crystal, space group, system, functional, remark, result
Y2AlTe, R-3m, -, ML-r²SCAN+rVV10, -, rms electron group velocity at EF 5.18 ×10⁵ m/s
monoclinic NbB3, C2/m, -, ML-DFT-r2SCAN, -, rms electron group velocity at EF 6.61 ×10⁵ m/s
triclinic ScPSe3S, P-1, "H in an interstitial position (H(i)), in the growth that favours it most", ML-r²SCAN+rVV10 with HSE06 band edges, further charges may be stable, E_form at the VBM (q = +1) 0.24 eV
rhombohedral MoV12N3, R-3, -, ML-DFT-r2SCAN, -, Young's modulus 263 GPa